Properties predicted by machine learning for known or invented materials (not first-principles results):

Calculations on Fe–W–B–P amorphous alloy (68 at.% Fe, 16 at.% W, 6 at.% B and 10 at.% P) with ML-r²SCAN (remark: a learned potential made the glass; the modulus is about 15% above a fully relaxed glass's) yield an elastic modulus (E) of 161 GPa.

With ML-r2SCAN+rVV10, we obtain for a-Si0.57Ti0.37La0.06Ox (remark: a learned potential made the glass) an elastic modulus (E) of 70 GPa.

With ML-r2SCAN+rVV10, we obtain for amorphous Zr59In41 oxynitride with 30% N (remark: a learned potential made the glass) an elastic modulus (E) of 124 GPa.

Calculations on amorphous Si85Mg15 oxynitride with 25% N with ML-r2SCAN+rVV10 (remark: a learned potential made the glass) yield an elastic modulus (E) of 111 GPa.

Calculations on a-Bi-Y-O-N (cation ratio Bi:Y = 75:25, N/(N+O) = 0.47) with ML-r2SCAN+rVV10 (remark: a learned potential made the glass) yield an elastic modulus (E) of 53 GPa.

Calculations on a-Zr0.58Al0.42Ox with ML-r2SCAN+rVV10 (remark: a learned potential made the glass) yield an elastic modulus (E) of 145 GPa.

With ML-r2SCAN+rVV10, we obtain for a-Ge–Se–S (30 at.% Ge, 48 at.% Se and 22 at.% S) (remark: a learned potential made the glass) an elastic modulus (E) of 14 GPa.

Calculations on a-TaZrOx (Ta:Zr = 79:21) with ML-r2SCAN+rVV10 (remark: a learned potential made the glass) yield an elastic modulus (E) of 98 GPa.

With ML-r2SCAN+rVV10, we obtain for a-Zr–Sb–S (19 at.% Zr, 43 at.% Sb and 38 at.% S) (remark: a learned potential made the glass) an elastic modulus (E) of 38 GPa.

With ML-r2SCAN+rVV10, we obtain for amorphous Sr71B29 oxynitride with 55% N (remark: a learned potential made the glass) an elastic modulus (E) of 46 GPa.

Calculations on a-B–P–H (40 at.% B, 52 at.% P and 8 at.% H, 2.732 g/cc) with ML-r2SCAN+rVV10 (remark: a learned potential made the glass) yield an elastic modulus (E) of 205 GPa.

Calculations on a-Si0.4Sn0.31In0.29Ox with ML-r2SCAN+rVV10 (remark: a learned potential made the glass) yield an elastic modulus (E) of 91 GPa.

Calculations on amorphous Ge33In33Sb3Se31 with ML-r2SCAN+rVV10 (remark: a learned potential made the glass) yield an elastic modulus (E) of 45 GPa.

With ML-r2SCAN+rVV10, we obtain for a-Y0.63Sr0.21Hf0.16Ox (remark: a learned potential made the glass) an elastic modulus (E) of 98 GPa.

Calculations on a-In–Ge–Te–Se (49 at.% In, 8 at.% Ge, 10 at.% Te and 33 at.% Se) with ML-r2SCAN+rVV10 (remark: a learned potential made the glass) yield an elastic modulus (E) of 37 GPa.

With ML-r2SCAN+rVV10, we obtain for amorphous Hf71Si23Ni6 oxide (remark: a learned potential made the glass) an elastic modulus (E) of 124 GPa.

With ML-r2SCAN+rVV10, we obtain for amorphous Mn57Al43 oxynitride with 11% N (remark: a learned potential made the glass) an elastic modulus (E) of 90 GPa.

Calculations on amorphous Hf79Sc21 oxynitride with 50% N with ML-r2SCAN+rVV10 (remark: a learned potential made the glass) yield an elastic modulus (E) of 161 GPa.

With ML-r2SCAN+rVV10, we obtain for amorphous Ge15As20In2S63 (remark: a learned potential made the glass) an elastic modulus (E) of 15 GPa.

Calculations on a-Ba0.5Zr0.5Ox with ML-r2SCAN+rVV10 (remark: a learned potential made the glass) yield an elastic modulus (E) of 64 GPa.

With ML-r2SCAN+rVV10, we obtain for amorphous Ta53Y32Al15 oxide (remark: a learned potential made the glass) an elastic modulus (E) of 106 GPa.

With ML-r2SCAN+rVV10, we obtain for a-Si-Ta-O-N (cation ratio Si:Ta = 70:30, N/(N+O) = 0.4) (remark: a learned potential made the glass) an elastic modulus (E) of 125 GPa.

Calculations on a-La0.45Si0.36Al0.19Ox with ML-r2SCAN+rVV10 (remark: a learned potential made the glass) yield an elastic modulus (E) of 81 GPa.

Calculations on a-Nb–B–N (37 at.% Nb, 18 at.% B and 45 at.% N, 2.543 g/cc) with ML-r2SCAN+rVV10 (remark: a learned potential made the glass) yield an elastic modulus (E) of 245 GPa.